Estimated by a model fitted to DFT

estimated DFT-HSE06 predicts that N_Si-Ag_Si in silicon has a binding energy (positive if they attract) (Ag_Si(0) + N_Si(0) → Ag_Si–N_Si(0)) of 1.88 eV. surrogate DFT-HSE06 predicts that Mg_In-B_In in indium(III) phosphide has a binding energy (positive if they attract) (B_In(0) + Mg_In(-1) → B_In–Mg_In(-1)) of 0.02 eV. surrogate DFT-HSE06 predicts that Sn on Hf's site next to Sn on Hf's site in HfO2 (space group Pca21) has a binding energy (positive if they attract) (Sn_Hf(-2) + Sn_Hf(-2) → Sn_Hf–Sn_Hf(-4)) of -0.18 eV. ML-estimated DFT-HSE06 predicts that Li_i-Cu_Zr in monoclinic zirconium dioxide (space group P2_1/c, no. 14) has a binding energy (positive if they attract) (Cu_Zr(+1) + Li_i(+1) → Cu_Zr–Li_i(+2)) of 0.5 eV. ML-DFT-HSE06 predicts that H_i-Cl_i in magnesia has a binding energy (positive if they attract) (Cl_i(-1) + H_i(+1) → Cl_i–H_i(0)) of 1.51 eV. ML-estimated DFT-HSE06 predicts that F_Ge-As_Ge in germanium has a binding energy (positive if they attract) (As_Ge(+1) + F_Ge(+1) → As_Ge–F_Ge(+2)) of 0.8 eV. ML-DFT-HSE06 gives C_N-Ag_B in hexagonal boron nitride a binding energy (positive if they attract) (Ag_B(0) + C_N(0) → Ag_B–C_N(0)) of 1.8 eV. ML-estimated DFT-HSE06 gives V_Se-As_Se in zinc(II) selenide a binding energy (positive if they attract) (As_Se(-1) + v_Se(0) → As_Se–v_Se(-1)) of 0.27 eV. surrogate DFT-HSE06 gives Al on Si's site next to Fe on C's site in 4H-SiC (space group P63mc) a binding energy (positive if they attract) (Al_Si(-1) + Fe_C(0) → Al_Si–Fe_C(-1)) of 0.24 eV. estimated DFT-HSE06 predicts that C on Ga's site next to Si on Ga's site in β-Ga2O3 (space group C2/m) has a binding energy (positive if they attract) (between neutral defects) of 0.33 eV. ML-predicted DFT-HSE06 gives Zn_Al-Be_Al in alpha-aluminum oxide (space group R-3c, no. 167) a binding energy (positive if they attract) (Be_Al(0) + Zn_Al(0) → Be_Al–Zn_Al(0)) of 0.56 eV. ML-predicted DFT-HSE06 gives V_O-Mn_La in A-lanthana a binding energy (positive if they attract) (Mn_La(-1) + v_O(+2) → Mn_La–v_O(+1)) of 0.78 eV. ML-estimated DFT-HSE06 gives Sc on Ga's site next to Sr on Ga's site in wurtzite GaN (space group P63mc) a binding energy (positive if they attract) (Fermi level at the valence band's top) of 0.1 eV. ML-estimated DFT-HSE06 predicts that P_Hf-Al_Hf in HZO (space group Pc, no. 7) (ordered alloy structure) has a binding energy (positive if they attract) (between neutral defects) of 4.14 eV. surrogate DFT-HSE06 predicts that Be_i-Re_W in tungstenite (tungsten disulphide) (space group P6_3/mmc, no. 194) has a binding energy (positive if they attract) (Re_W(0) + Be_i(0) → Re_W–Be_i(0)) of 0.37 eV. estimated DFT-HSE06 predicts that Y_In-Mn_In in bixbyite indium(III) oxide (space group Ia-3, no. 206) has a binding energy (positive if they attract) (Mn_In(0) + Y_In(0) → Mn_In–Y_In(0)) of 0.09 eV. surrogate DFT-HSE06 gives Be_i-F_S in cubic zinc sulphide a binding energy (positive if they attract) (F_S(-1) + Be_i(0) → F_S–Be_i(-1)) of 1.17 eV. ML-DFT-HSE06 gives Ca on Sn's site next to Sb on Sn's site in rutile SnO2 (space group P42/mnm) a binding energy (positive if they attract) (Ca_Sn(0) + Sb_Sn(+1) → Ca_Sn–Sb_Sn(+1)) of 0.34 eV. estimated DFT-HSE06 predicts that V_Si-Cd_Si in α-quartz silicon dioxide (space group P3_221, no. 154) has a binding energy (positive if they attract) (between neutral defects) of 3.35 eV. ML-predicted DFT-HSE06 gives Ge on Ga's site next to Hf on Ga's site in CuAu-I ordered InGaAs2 (space group P-4m2) (an ordered alloy) a binding energy (positive if they attract) (Fermi level at the valence band's top) of -0.26 eV. ML-predicted DFT-HSE06 gives Sc on Al's site next to interstitial C in wurtzite AlN (space group P63mc) a binding energy (positive if they attract) (Sc_Al(0) + C_i(-1) → Sc_Al–C_i(-1)) of 0.78 eV. ML-estimated DFT-HSE06 gives Te_O-Hf_In in IGZO (space group P2/m, no. 10) (ordered alloy structure) a binding energy (positive if they attract) (Hf_In(+1) + Te_O(0) → Hf_In–Te_O(+1)) of 0.05 eV. surrogate DFT-HSE06 gives Mn_i-Nb_Ti in anatase titania (space group I4_1/amd, no. 141) a binding energy (positive if they attract) (between neutral defects) of 0.03 eV. estimated DFT-HSE06 predicts that F_i-Pd_C in diamond (carbon) has a binding energy (positive if they attract) (between neutral defects) of 3.63 eV.